Estimates, from a fitted model

Columns: ML-estimated atomic volume [Å³ per atom]; ML-estimated enthalpy of formation from the elements [eV/atom]
NiN5, 12.46 0.57
DySiPd3, 16.49 -0.93
CdAl3NaO6, 11.70 -2.86
V3CsO3N7, 15.08 -0.94
KGeBiSe4, 29.6 -0.60
Ni5H10P4O20, 9.02 -1.68
Sn0.43Ge0.57Se, 24.8 -0.38
BiGdSe (#216), 27.3 -1.40